compound, symmetry, method, second-order elastic constant C12 [GPa]
Fr2Zn3Si, Fmmm, ML-r²SCAN, 13